Output of a DFT surrogate for possibly hypothetical materials

With ML-r²SCAN+rVV10, we obtain for Dy2O3 (110)/trigonal SiO2 (10-11), coincidence cell 2 (remark: this method failed a lab check) a work of separation of 2.8 J/m².

Calculations on ThSe (100)/hexagonal MoS2 (0001) with ML-r²SCAN+rVV10 (remark: this method failed a lab check) yield a work of separation of 0.9 J/m².

With ML-r²SCAN+rVV10, we obtain for Pnma PtSi(100) on P42/mnm SnO2(100) (remark: this method failed a lab check) a work of separation of 2.0 J/m².

With ML-r²SCAN+rVV10, we obtain for Sc3InN (100)/ScCl3 (0001) (remark: this method failed a lab check) a work of separation of 0.8 J/m².